Ir2RuIn in P4/mmm
functional: ML-r²SCAN
CIELAB lightness L*: 84.7

NbPt2 in Cmcm
functional: ML-r²SCAN
CIELAB lightness L*: 77.7

Y2Ni5Si4 in Fmmm
functional: ML-r²SCAN
CIELAB lightness L*: 70.5

Cu2Mg2Zn in #15
functional: ML-r²SCAN
CIELAB lightness L*: 90.3

S2TiZr5 in #71
functional: ML-r²SCAN
CIELAB lightness L*: 79.0

CrNiPd14 in #38
functional: ML-r²SCAN
CIELAB lightness L*: 85.8

Ta3V2Mo in Cmmm
functional: ML-r²SCAN
CIELAB lightness L*: 77.4

ClORh2Sc6 in #225
functional: ML-r²SCAN
CIELAB lightness L*: 71.3